Machine-learning estimates, not calculations

| formula | functional | remark | work of separation [J m⁻²] |
|---|---|---|---|
| monoclinic GdNbO4(010) grown on trigonal MgO2H2(0001) | ML-predicted r2SCAN+rVV10 | - | 0.39 |
| cubic ZrIr3(100) grown on cubic GaAs(100) | ML-predicted r2SCAN+rVV10 | this method failed a lab check: work of separation | 3.95 |
| cubic KTaO3(110) grown on orthorhombic GeSe(001) | ML-predicted r2SCAN+rVV10 | - | 0.79 |
| Tl(0001)/B-terminated aluminium diboride-structured NbB2(0001) interface | ML-predicted r2SCAN+rVV10 | this method has passed no lab check, and failed one on pairs that react | 1.52 |
| Fm-3m TbAs(100) on P-3m1 CaMg2Bi2(0001) | ML-predicted r2SCAN+rVV10 | this method failed a lab check: work of separation | 0.9 |
| P63/mmc Cr2AlC(0001) on I4/mcm Ba3SiO5(110) | ML-predicted r2SCAN+rVV10 | this method failed a lab check: work of separation | 1.67 |
| Pt(001)/Mo-terminated CuAl2-structured Mo2B(001) interface | ML-predicted r2SCAN+rVV10 | this method has passed no lab check, and failed one on pairs that react | 6.16 |
| Cd(0001) on YB6(111) (calcium hexaboride structure) | ML-predicted r2SCAN+rVV10 | this method has passed no lab check, and failed one on pairs that react | 0.9 |
| tetragonal Ba2Nb5O9(001) grown on orthorhombic SrCaSi(001) | ML-predicted r2SCAN+rVV10 | this method failed a lab check: work of separation | 1.61 |
| Pt3Sn(111)/rhombohedral MoB2-structured MoB2(01−12) interface | ML-predicted r2SCAN+rVV10 | this method has passed no lab check, and failed one on pairs that react | 3.44 |
| cubic LaRh2(100) grown on tetragonal NbPd3(001) | ML-predicted r2SCAN+rVV10 | - | 4.5 |
| P63/mmc Tc(0001) on Fm-3m Li3Sb(100) | ML-predicted r2SCAN+rVV10 | this method failed a lab check: work of separation | 1.9 |
| monoclinic In2Si2O7(110) grown on orthorhombic PtF4(010) | ML-predicted r2SCAN+rVV10 | - | 0.42 |
| P4/mbm V3B2(110) on Pm-3m AuZn(100) | ML-predicted r2SCAN+rVV10 | - | 3.88 |
| tetragonal Sn(110) grown on cubic Cu3Au(100) | ML-predicted r2SCAN+rVV10 | - | 2.3 |
| cubic LaPt2(110) grown on cubic La2Hf2O7(110) | ML-predicted r2SCAN+rVV10 | this method failed a lab check: work of separation | 1.22 |